junction between InP<sub>0.8125</sub>As<sub>0.1875</sub> and In<sub>0.25</sub>Al<sub>0.1875</sub>Ga<sub>0.5625</sub>As, (001) orientation, at the in-plane lattice constant of InP / ML-HSE06 with spin–orbit coupling (remark: this method failed a lab check) / conduction band discontinuity ΔE<sub>c</sub> (positive if higher in the second layer): 0.06 eV
trigonal Cu<sub>3</sub>TmI<sub>3</sub>Br<sub>3</sub> (space group P-31m, trigonal), potassium interstitial (K<sub>i</sub>) / an ML model of the study of a defect (r²SCAN+rVV10, against HSE06's band edges) (remark: further charges may be stable) / defect formation enthalpy at mid-gap E<sub>F</sub> under the growth conditions most favourable to the defect: 2.16 eV
amorphous Si0.7Lu0.3O1.13N0.48 on 4H-SiC / ML-r²SCAN with hybrid band edges (remark: a learned potential made the glass; this method failed a lab check) / electron tunneling barrier: 1.73 eV
V2Fe3Sb3 (space group P-3m1) / ML-DFT (r2SCAN) / incompressibility: 77 GPa